- Zr$_{3}$Au/gallium arsenide (001) Schottky contact: ML-r²SCAN with HSE06 band edges (remark: this method failed a lab check) Schottky barrier height for electrons 0.43 eV
- film of WTa on alumina, interfacial oxygen 4.5 nm⁻²: ML-r²SCAN (remark: a learned potential made the glass; this method failed a lab check) effective work function 4.27 eV